Machine-learning estimates, not calculations

- TiO2(100) [P42/mnm]/ScVO4(100) [I41/amd] interface: ML-r2SCAN+rVV10 W_sep 0.32 J m-2
- C(0001) [P63/mmc]/Sr2NBr(10-14) [R-3m] interface: ML-r2SCAN+rVV10 (remark: this method failed a lab check: work of separation) W_sep 0.25 J m-2
- NdMg2(100) [Fd-3m]/NdGa2(10-12) [P6/mmm] interface: ML-r2SCAN+rVV10 W_sep 2.28 J m-2
- F-43m TiPtGe(100) on Pca21 PtGeSe(010): ML-r2SCAN+rVV10 W_sep 2.1 J m-2
- AuZn(100) [Pm-3m]/Te2SO7(010) [Pmn21] interface: ML-r2SCAN+rVV10 (remark: this method failed a lab check: work of separation) W_sep 0.5 J m-2
- C2/m Ta2Te3(20-1) on Pnma Nb2C(100): ML-r2SCAN+rVV10 W_sep 1.68 J m-2
- LaOS(201) [Cmce]/LaOBr(001) [P4/nmm] interface: ML-r2SCAN+rVV10 W_sep 0.36 J m-2
- FePt(101) [P4/mmm]/Zr5Al3C(10-11) [P63/mcm] interface: ML-r2SCAN+rVV10 W_sep 3.41 J m-2
- MgAu(110) [Pm-3m]/LaAlO3(10-14) [R-3c] interface: ML-r2SCAN+rVV10 (remark: this method failed a lab check: work of separation) W_sep 1.02 J m-2
- Mo5Si3(100) [I4/mcm]/Nb(110) [Im-3m] interface: ML-r2SCAN+rVV10 W_sep 4.79 J m-2
- Pnnm FeAs2(010) on Pnma BaCO3(100): ML-r2SCAN+rVV10 W_sep 0.7 J m-2
- HfRu(111) [Pm-3m]/ScGe2(010) [Cmcm] interface: ML-r2SCAN+rVV10 W_sep 4.23 J m-2